Rough figures, taken from calculations and perturbed at random.

Entry for antisite B on the N sublattice complexed with a Be-on-B substitution in h-BN (P63/mmc) (remark: B_N–Be_B(+3) may not be converged): approximate DFT-HSE06 metastable (2+/3+) triple donor level below the conduction band = about 3.9 eV.
Applied to a Ca-on-Y substitution complexed with a Ca-on-Y substitution in cubic Y2O3, approximate DFT-HSE06 gives the metastable (2-/-) double acceptor level below the conduction band as about 4.6 eV.
System: a vacancy of Ga next to interstitial F in wurtzite GaN (P63mc) (remark: v_Ga–F_i(-4) may not be converged; v_Ga–F_i can rearrange into a lower defect); functional: approximate DFT-HSE06; metastable (4-/3-) transition level below the conduction band: about -0.02 eV.
For a system consisting of a C-on-O substitution complexed with a Mg-on-Zr substitution in baddeleyite (ZrO2), the approximate DFT-HSE06 metastable (0/+) donor level below the conduction band is about 1.5 eV.
Approximate DFT-HSE06 puts the metastable (-/0) acceptor level below the conduction band for antisite Si on the C sublattice complexed with an interstitial F atom in 4H-SiC at 1.66 eV.
Here the metastable (0/+) donor level below the conduction band for a N-on-O substitution complexed with a Ta-on-Zr substitution in monoclinic ZrO2 (P21/c) is given by approximate DFT-HSE06 as about 3.3 eV.
For a system consisting of a F-on-O substitution complexed with a vacancy on the O sublattice in θ-Al2O3 (C2/m), the approximate DFT-HSE06 metastable (2+/3+) triple donor level below the conduction band is 3.4 eV.
[approximate DFT-HSE06] The metastable (0/+) donor level below the conduction band for Ge on La's site next to Ge on La's site in hexagonal La2O3 (P-3m1) is about 2.8 eV.
The table lists the approximate DFT-HSE06 metastable (-/0) acceptor level below the conduction band for substitutional Mg complexed with a C interstitial in cubic diamond (C) (remark: Mg_C–C_i(0) has rearranged away from the named sites) as about 2.19 eV.
In the approximate DFT-HSE06 description of a Ca-on-Y substitution complexed with an interstitial H atom in C-type Y2O3, the metastable (-/0) acceptor level below the conduction band is 0.40 eV.
Note that the approximate DFT-HSE06 metastable (3-/2-) triple acceptor level below the conduction band for a F-on-O substitution complexed with a W-on-Hf substitution in ordered Hf0.5Zr0.5O2 (Pc, an ordered alloy) (remark: some electrons of F_O–W_Hf(-2) may be the host's own) is 0.3 eV.
Going by approximate DFT-HSE06, the metastable (2-/-) double acceptor level below the conduction band for a Ge-on-Al substitution complexed with a La-on-Al substitution in alpha-Al2O3 should be about -0.10 eV.
The approximate DFT-HSE06 functional places the metastable (3-/2-) triple acceptor level below the conduction band for a vacancy on the Ca sublattice complexed with an interstitial H atom in fluorite CaF2 (remark: v_Ca–H_i(-3) may not be converged) at about 2.5 eV.
The approximate DFT-HSE06 functional places the metastable (0/+) donor level below the conduction band for a F-on-O substitution complexed with a vacancy on the O sublattice in alpha-quartz GeO2 (P3121) at about 1.26 eV.
With exchange and correlation described by approximate DFT-HSE06, the metastable (-/0) acceptor level below the conduction band for an Al-on-Zn substitution complexed with a vacancy on the Se sublattice in ZnSe (remark: the host may rearrange around Al_Zn–v_Se(0); the host may rearrange around Al_Zn–v_Se(-1)) is about 0.49 eV.
The approximate DFT-HSE06 prediction for the metastable (0/+) donor level below the conduction band of antisite C on the Si sublattice complexed with a P-on-Si substitution in 4H-SiC is -0.17 eV.
